Predictions of a model fitted to DFT for possibly hypothetical materials (not first-principles results)

We ran ML-r2SCAN meta-GGA on zinc iron palladium germanide (ZnFePdGe2) [#119] (remark: probably metallic, and in good metals electrons carry most of the heat) and found that its theoretical minimum κ_L is 0.799 W/m·K.